* Ba3MgI8 (P-3m1, #164): ML-r2SCAN+rVV10 Young's modulus 14.2 GPa
* ordered AlAs0.5Sb0.5 (I-42d, #122), (102) slab, from the bulk band edges: ML-HSE06 electron affinity 3.60 eV